Surrogate-model predictions

compound, method, remark, work of separation [J/m²]
sodium(110) coating on vanadium nitride (001), surrogate r2SCAN+rVV10, "this method has passed no lab check, and failed one on pairs that react", 0.91
molybdenum diphosphide (111) with an antimony(0001) overlayer, surrogate r2SCAN+rVV10, -, 0.83
P21/m HfS3(001) on Cmc21 Ge2ON2(100), surrogate r2SCAN+rVV10, -, 0.38
scandium(0001) coating on rhodium silicide (001), surrogate r2SCAN+rVV10, "this method has passed no lab check, and failed one on pairs that react", 3.75
titanium nitride (100) with a LaRh₂(110) overlayer, surrogate r2SCAN+rVV10, -, 2.35
indium phosphide (111)B with a Ba₂NF(0001) overlayer, surrogate r2SCAN+rVV10, -, 0.71
cubic lanthanum aluminate (110) with a rubidium fluoride (100) overlayer, surrogate r2SCAN+rVV10, -, 0.54
LaRu₂(110) with a protactinium(101) overlayer, surrogate r2SCAN+rVV10, -, 5.12